Task: estimate the ML-r²SCAN result for the (-112) surface of MgPdAl2O6 in P-1.
Answer: E_vac − E_VBM 6.60 eV

Q: What does ML-r2SCAN+rVV10 give for monolayer GeS on Zn(0001)?
A: The unrelaxed separation energy per unit area is 0.54 J m-2.

Q: What does ML-r2SCAN+rVV10 with HSE06 band edges give for a F_Te center in tetragonal AgGa3As2Te2 in P-4m2 (remark: further charges may be stable)?
A: The (0/-) CTL above the VBM is 0.33 eV.

Q: What does ML-HSE give for InSbO3 in P21/c?
A: The estimated E_g is 3.41 eV.